Surrogate-model predictions

CuAu(101) in contact with MoO3(100) / ML-r2SCAN+rVV10 (remark: this method failed a lab check: a work of adhesion's change between two substrates) / work of separation (WoS): 0.71 J m⁻²